Estimates from a network trained on simulations:

formula & functional & remark & static dielectric constant \\
\hline
melt-quenched amorphous Ta$_{21.6}$Al$_{9.7}$O$_{68.7}$ & ML-r²SCAN & a learned potential made the glass & 14.0 \\
melt-quenched amorphous Nb$_{15.5}$Hf$_{12.1}$P$_{2.7}$O$_{69.7}$ & ML-r²SCAN & a learned potential made the glass & 17.5 \\
melt-quenched amorphous Sn$_{23.2}$Sr$_{20.6}$O$_{34.9}$N$_{21.4}$ & ML-r²SCAN & a learned potential made the glass & 15.7 \\
melt-quenched amorphous tungsten-germanium-selenium (37 at.% W, 11 at.% Ge and 52 at.% Se) & ML-r²SCAN & a learned potential made the glass & 14.3 \\
melt-quenched amorphous Zr$_{16.6}$B$_{9.5}$Ba$_{8.7}$Si$_3$O$_{62.2}$ & ML-r²SCAN & a learned potential made the glass & 13.9 \\
amorphous P5Te70S25 & ML-r²SCAN & a learned potential made the glass & 30.5 \\
amorphous Te73Si21Zn6 oxide & ML-r²SCAN & a learned potential made the glass & 16.4 \\
melt-quenched amorphous La$_{26.5}$Hf$_{11.9}$O$_{57.2}$N$_{4.3}$ & ML-r²SCAN & a learned potential made the glass & 24.4 \\
melt-quenched amorphous germanium-tellurium-selenium (28 at.% Ge, 11 at.% Te and 61 at.% Se) & ML-r²SCAN & a learned potential made the glass & 9.3 \\
amorphous Sn66B27In7 oxide & ML-r²SCAN & a learned potential made the glass & 12.5 \\
melt-quenched amorphous Si$_{36.1}$Sr$_{4.9}$O$_{22.4}$N$_{36.5}$ & ML-r²SCAN & a learned potential made the glass & 8.2 \\
amorphous Si95B5 oxynitride with 37% N & ML-r²SCAN & a learned potential made the glass & 5.32 \\
amorphous Zn69Ga20B11 oxide & ML-r²SCAN & a learned potential made the glass & 11.4 \\
melt-quenched amorphous Zn$_{24.1}$Ba$_{16.2}$Hf$_{3.2}$Ta$_{2.8}$O$_{53.7}$ & ML-r²SCAN & a learned potential made the glass & 14.8 \\
melt-quenched amorphous titanium-carbon-nitrogen-hydrogen (27 at.% Ti, 5 at.% C, 16 at.% N and 52 at.% H, density 1.651 g/cm³) & ML-r²SCAN & a learned potential made the glass & 13.1 \\
melt-quenched amorphous Si$_{0.767}$N$_{0.233}$:H (27 at.% H, density 2.211 g/cm³) & ML-r²SCAN & a learned potential made the glass & 11.2 \\
amorphous Al92Cu8 oxide & ML-r²SCAN & a learned potential made the glass & 8.8 \\
amorphous Si50Ga20Ta19Ti11 oxide & ML-r²SCAN & a learned potential made the glass & 7.44 \\
melt-quenched amorphous Zr$_{23.1}$Bi$_{11.4}$Sr$_{1.1}$O$_{64.4}$ & ML-r²SCAN & a learned potential made the glass & 24.9 \\
melt-quenched amorphous germanium-antimony-selenium-sulfur (7 at.% Ge, 14 at.% Sb, 17 at.% Se and 62 at.% S) & ML-r²SCAN & a learned potential made the glass & 9.7 \\
amorphous Al74Hf24La2 oxide & ML-r²SCAN & a learned potential made the glass & 11.5 \\
amorphous La81Y13Si6 oxide & ML-r²SCAN & a learned potential made the glass & 24.6 \\
melt-quenched amorphous barium-tellurium-selenium (13 at.% Ba, 14 at.% Te and 73 at.% Se) & ML-r²SCAN & a learned potential made the glass & 15.5 \\
amorphous Ge30Ga25Zn23W22 oxide & ML-r²SCAN & a learned potential made the glass & 9.4 \\